# Output of a DFT surrogate

We ran ML-r2SCAN on Cu$_2$Pt$_4$Sc$_3$ [#12] and found that its elastic tensor component C$_{12}$ is 133 GPa.
We ran ML-r2SCAN on Al$_2$CuRh$_3$ [#164] and found that its Young's modulus E is 260 GPa.
When Cr$_2$SbTeY$_4$ [#174] is calculated with ML-r²SCAN+rVV10, the imaginary dielectric function ε$_2$ (interband only) at 2 eV is 12.8.
When IKO$_6$Pb [#149] is calculated with ML-r2SCAN, the max. energy harvesting FoM is 0.35 GPa.